- Al3 Au5 Cu2 Hf1 Mg1 (P-3m1, #164): ML-r2SCAN modulus of rigidity 36 GPa
- B2 F7 O2 Sb1 (Pbcn, #60), at T = 300 K: ML-r2SCAN κ_L (isotopically pure) 1.1 W/(m·K)
- C6H6F4N2O3 (P2_1, #4), (001) face: ML-r2SCAN+rVV10 surface energy σ 0.2 J/m2
- amorphous Ge79Ga12Zn9 oxide: ML-r2SCAN+rVV10 (remark: a learned potential made the glass) tensile modulus 51 GPa
- Rh2 Sc1 Sn2 (P4/nmm, #129), neutral scandium vacancy, in the scandium-rich limit: ML-r2SCAN formation energy 2.7 eV
- CuS/SiGe(001) contact: ML-r2SCAN with HSE06 band edges (remark: this method failed a lab check) E_c − E_F at the interface 0.6 eV
- Se6 Sn1 Te2 (C2/m, #12): ML-r2SCAN B_0 22 GPa
- Fm-3m NiSi2(110) on F-43m BP(111)B: ML-r2SCAN+rVV10 with HSE06 band edges (remark: this method failed a lab check) E_c − E_F at the interface 1.2 eV